# Neural-network predictions

Cs₈Pu₃OsBr₈Cl₁₆ [P1̄] | ML-r2SCAN+U+rVV10 | volume 34.8 Å³/atom
junction between InₓGa₁₋ₓP (x = 0.125) and GaP, coherently strained to (110)-oriented GaAs | ML-HSE06 + SOC | estimated second layer's gap 1.70 eV